Estimates for ideal, clean interfaces

## cubic TiPtGe(110) on top of antiperovskite K3OI(110)
ML-predicted r2SCAN+rVV10 results
work of separation: 1.32 J m⁻²

## cuprite Cu2O(110) on top of hexagonal Na3P(0001)
ML-predicted r2SCAN+rVV10 results
work of separation: 2.1 J m⁻²

## P63/mmc NbSe2(0001) on Im-3m W(111)
ML-predicted r2SCAN+rVV10 results
work of separation: 2.29 J m⁻²

## cementite-type Cr3C(001) on top of cubic LaRu2(111)
ML-predicted r2SCAN+rVV10 results
work of separation: 3.33 J m⁻²

## bcc Na(100) on top of tetragonal SnO2(110)
ML-predicted r2SCAN+rVV10 results
remark: this method failed a lab check: work of separation
work of separation: 1.59 J m⁻²

## trigonal SrSb2O6(11-20) on top of cubic ZrO2(111)
ML-predicted r2SCAN+rVV10 results
work of separation: 1.92 J m⁻²

## half-Heusler HoNiSb(110) on top of cubic CsPbCl3(110)
ML-predicted r2SCAN+rVV10 results
work of separation: 1.1 J m⁻²

## tetragonal MoSi2(001) on top of body-centered tetragonal In(101)
ML-predicted r2SCAN+rVV10 results
work of separation: 1.52 J m⁻²

## hexagonal LaZn5(10-10) on top of hexagonal NbAu2(11-20)
ML-predicted r2SCAN+rVV10 results
work of separation: 3.06 J m⁻²

## P4/mmm TiAl(001) on Fm-3m Al(111)
ML-predicted r2SCAN+rVV10 results
work of separation: 3.94 J m⁻²

## kesterite Cu2ZnSnS4(100) on top of tetragonal Na2HgO2(001)
ML-predicted r2SCAN+rVV10 results
work of separation: 0.22 J m⁻²

## rhombohedral LiCoO2(0001) on top of rhombohedral MgTiO3(01-12)
ML-predicted r2SCAN+rVV10 results
work of separation: 1.19 J m⁻²

## rhombohedral Bi2Te2Se(0001) on top of rhombohedral Ca2PI(0001)
ML-predicted r2SCAN+rVV10 results
work of separation: 0.16 J m⁻²

## α-Th(111) on top of orthorhombic ZrPtGe(001)
ML-predicted r2SCAN+rVV10 results
work of separation: 3.22 J m⁻²

## cubic Si(111) on top of chalcopyrite-type CuPN2(100)
ML-predicted r2SCAN+rVV10 results
work of separation: 2.35 J m⁻²

## monoclinic Pt3Si(11-1) on top of cubic ZrRh3(111)
ML-predicted r2SCAN+rVV10 results
work of separation: 4.43 J m⁻²

## hexagonal MgTe(11-20) on top of cubic FeS2(100)
ML-predicted r2SCAN+rVV10 results
work of separation: 0.61 J m⁻²

## cubic LiCl(100) on top of rhombohedral CdCN2(01-12)
ML-predicted r2SCAN+rVV10 results
work of separation: 0.55 J m⁻²

## AgMg(110) on WO2(111) (tugarinovite structure)
ML-predicted r2SCAN+rVV10 results
remark: this method has passed no lab check, and failed one on pairs that react
work of separation: 1.49 J m⁻²

## rhombohedral BaSnF6(01-12) on top of antifluorite K2Te(111)
ML-predicted r2SCAN+rVV10 results
work of separation: 0.32 J m⁻²

## I4/mcm Mo2B(101) on I41md NbP(103)
ML-predicted r2SCAN+rVV10 results
work of separation: 3.65 J m⁻²

## hexagonal YCu5(0001) on top of rock-salt InTe(111)
ML-predicted r2SCAN+rVV10 results
work of separation: 1.81 J m⁻²

## orthorhombic CoGe2(110) on top of hexagonal Ta2AlC(0001)
ML-predicted r2SCAN+rVV10 results
work of separation: 4.84 J m⁻²

## Sn(100) on Zr-ended SrZrO3(010) (orthorhombic perovskite structure)
ML-predicted r2SCAN+rVV10 results
remark: this method failed a lab check: a work of adhesion's change between two substrates
work of separation: 0.69 J m⁻²